Estimated by a model fitted to DFT

TiO2, Ni_Ti + V_Ti complex [-2], rutile by ML-r2SCAN -> diffusion barrier 1.93 eV
monoclinic HfO2 (P21/c), B_Hf-F_O complex by estimated HSE06 -> complex binding energy, B_Hf(0) + F_O(+1) → B_Hf–F_O(+1) 0.58 eV
Si2N2O (Cmc21), first-neighbour pair formed by one I atom in place of a host N atom and the C_O substitutional defect by ML-HSE06 -> neutral complex dissociation energy 3.34 eV
alpha-Al2O3 (R-3c), Re substituting for Al in the first coordination shell of one Fe atom in place of a host Al atom by estimated HSE06 (remark: shallow levels aren't counted) -> transition level for +2/+1 relative to the VBM 2.67 eV
zinc-blende GaP, first-neighbour pair formed by an interstitial Fe atom and interstitial Ni by surrogate HSE06 (remark: shallow levels aren't counted) -> transition level below conduction band (+1/0) 1.11 eV
diamond-cubic Ge (Fd-3m), Mn_i defect adjacent to F at an interstitial site by estimated HSE06 (remark: shallow levels aren't counted) -> +1/0 transition level relative to the CBM (downward) 0.3 eV
wurtzite GaN, tellurium in place of one nitrogen atom beside substitutional silicon on the gallium sublattice by ML-estimated HSE06 -> charge-neutral pair binding energy -0.61 eV
rutile GeO2, nearest-neighbor pair of an extra, interstitial Mn atom and Be replacing a Ge atom by surrogate HSE06 -> charge-conserving binding energy for Be_Ge(-2) + Mn_i(+1) → Be_Ge–Mn_i(-1) 1.96 eV
ZnTe (F-43m), interstitial H diffusion, zinc-blende, charge +1 by ML-estimated r2SCAN -> migration enthalpy 0.48 eV
4H-SiC, substitutional F on the C sublattice next to an extra, interstitial Cu atom by ML-estimated HSE06 -> Fermi-level-dependent binding energy at mid-gap 0.8 eV
hexagonal La2O3, Zr_La substitution next to interstitial N by ML-predicted HSE06 -> pair binding energy at total charge +2 0.5 eV
rutile SnO2 (P42/mnm), Li_Sn substitutional defect adjacent to substitutional Mg on the Sn site by estimated HSE06 -> binding energy (positive if they attract) (between neutral defects) 1.86 eV
silicon, S on Si's site next to Sc on Si's site by estimated HSE06 (remark: shallow levels aren't counted) -> +1/0 charge-state transition energy above the VBM 0.92 eV
zinc-blende BAs, first-neighbour pair formed by a single F atom replacing As and Cl substituting for As by surrogate HSE06 -> binding energy (positive if they attract) (Cl_As(0) + F_As(-1) → Cl_As–F_As(-1)) 1.57 eV
rhombohedral LaAlO3, single Al vacancy and Ga at a site normally held by La on neighbouring sites by estimated HSE06 -> binding energy associated with Ga_La(0) + v_Al(+2) → Ga_La–v_Al(+2) 0.67 eV
bixbyite In2O3 (Ia-3), substitutional Mo on the In sublattice paired with a H atom at an interstitial site by ML-estimated HSE06 -> neutral complex dissociation energy -0.28 eV
TaN, substitutional Co on the N sublattice diffusing with a N vacancy, WC-type by ML-predicted r2SCAN -> diffusion barrier 4.78 eV
bixbyite Sc2O3, Li on Sc's site next to Mg on Sc's site by ML-predicted HSE06 (remark: shallow levels aren't counted) -> position of the 0/-1 level above the VBM 1.05 eV
zinc-blende AlAs, Mo on Al's site next to interstitial O by ML-estimated HSE06 (remark: shallow levels aren't counted) -> transition level above valence band (+2/+1) 0.29 eV
Hf0.5Zr0.5O2 in hafnia's polar orthorhombic form, with Hf and Zr in alternate (001) planes, Zn_Hf substitutional defect adjacent to substitutional F on the O site by surrogate HSE06 (remark: shallow levels aren't counted) -> ε(+1/0) − E_V 0.94 eV
wurtzite AlN (P63mc), Si at a site normally held by Al with As occupying one N site as its nearest neighbour by ML-predicted HSE06 -> binding energy (positive if they attract) (Fermi level at the conduction band's bottom) 1.28 eV
bulk 2H-MoS2, Sn on Mo's site next to a vacancy of S by ML-HSE06 -> charge-conserving binding energy for Sn_Mo(0) + v_S(0) → Sn_Mo–v_S(0) 0.76 eV
bixbyite Y2O3, complex of Al on the Y site and a Mn_Y substitution by estimated HSE06 -> binding energy (Fermi level at mid-gap) 0.24 eV
wurtzite ZnO (P63mc), Ga_Zn-Zn_O complex by estimated HSE06 (remark: shallow levels aren't counted) -> transition level above valence band (+2/+1) 1.23 eV